At the ML-r²SCAN+rVV10 level, the Ta₂S bilayer (remark: this method failed a lab check) shows a work of adhesion (W_ad) of 0.622 J m⁻².